Learned estimates of DFT results for materials that may not exist (not calculations):

Li2IrCl6 (P321) was studied in ML-DFT (r2SCAN), where its electron effective mass equals 10.7 m₀. Within ML-DFT (r2SCAN), amorphous Al48Y52 (remark: a learned potential made the glass) is found to have a dens. of 3.92 g/cm³.